crystal, method, valence offset (film less substrate) [eV]
I-42d CaGeN2 (001) covered by Pmn21 Cu2ZnSiS4 (110), ML-r²SCAN+rVV10 with HSE06 band edges, 0.58